Estimates for ideal, clean interfaces

[ML-estimated r²SCAN+rVV10] CuPd(110) on CoSi2(110) (fluorite structure) (remark: this method has passed no lab check, and failed one on pairs that react): work of separation = 3.72 J/m²
[ML-estimated r²SCAN+rVV10] Ti₃SiC₂ (0001) (P6₃/mmc) grown on YB₄ (110) (P4/mbm): work of separation = 4.54 J/m²
[ML-estimated r²SCAN+rVV10] NbN (101̄0) (P6̄m2) grown on Pd₃Sn (100) (Pm3̄m): work of separation = 2.45 J/m²
[ML-estimated r²SCAN+rVV10] CoB (001) (Pnma) grown on InVO₄ (011) (Cmcm) (remark: this method failed a lab check: work of separation): work of separation = 1.94 J/m²